compound & symmetry & functional & mass density [g/cm^3] \\
\hline
Ba$_{2}$Sr$_{3}$Ca$_{9}$ & Immm, No. 71 & ML-DFT (r2SCAN) & 2.11 \\